Machine-learning estimates, not calculations

P-6m2 TaN(10-10) on Cmm2 V2MoO8(010) by ML-estimated r²SCAN+rVV10 (remark: this method failed a lab check: work of separation) -> work of separation 1.66 J/m²
hexagonal Sr (10-11) on cubic LaPb3 (110) by ML-estimated r²SCAN+rVV10 -> work of separation 1.52 J/m²